Estimated by a model fitted to DFT

ML-estimated DFT (r2SCAN) run on GaSb (space group F-43m), diffusion of interstitial Mo, zinc-blende, triply positive finished: migration barrier = 1.38 eV
surrogate DFT (r2SCAN) run on YF3 (space group Pnma), diffusion of interstitial Sn, orthorhombic, net charge +4 finished: migration barrier = 2.13 eV
surrogate hybrid DFT (HSE06) run on Cu2O (space group Pn-3m), K on Cu's site next to interstitial K finished: pairing energy (EF = Ev + Eg/2, isolated defects minus complex) = 0.17 eV
ML-hybrid DFT (HSE06) run on wurtzite AlN (space group P63mc), Sc_{Al}-Mn_{i} associate (remark: shallow levels aren't counted) finished: trap level Et − Ev (0/+) = 3.18 eV